Estimates, from a fitted model

# ML-estimated mean atomic volume [Å³]
HfGdSi, 22.3
Pb₄Ti₆Gd, 20.8
Os₂NaSr₃O₉, 13.07
Dy₄Ca₂Ge₆O₁₇S₃, 14.78
Ba₅Ge₃F₂₂, 14.61
Ba2Sr(BO3)2, 14.70
SrGeHfO5, 13.84
Cs9CaCoBi6Cl31, 32.6
Co₁₇La₂, 13.62
SnTe2Cl12, 30.0
V₃NaH₆Se₂Te₁₄, 24.8
AgLuBaP₄O₁₃, 13.97
TiNa₂H₄Ge₄O₁₃, 11.93
Ta₂Li₂Sm₄Rb₂O₁₃, 14.27
AlLiAsO₄F, 10.33
AgEuCa₂Cl₃F₄, 18.25
K2C6N3O7F3, 13.57
Sr₁₀Al₂I₀.₀₁Cl₀.₉₉F₂₅, 15.14
InK₃P₂, 31.5
Cs₃V₀.₂₈P₆.₇₂Pb₂O₂₁, 16.67
Ni₄Cr₅Al₁₂Mg₅Ge₆, 15.40
Fd3̄m Zn₀.₇₄Fe₀.₁₈Ca₀.₀₁₂Mg₀.₀₆₈Al₁.₉₉O₄, 9.52
KMn2Ru2Sn4Cl2O24, 15.67
Sm₂Ge₅Mo₃, 18.14
Ba3O13, 16.07
SmRbTe₄, 35.8
EuAsS₃, 23.2
P2₁/c LiBaH₆Si₅N₃O, 14.24
CuTiGe, 14.55
ZnLiAs₃O₉, 11.96
Pd₇Cu₂Ca₆, 20.2
Al₄Pr₃Sb₃S₁₅, 23.1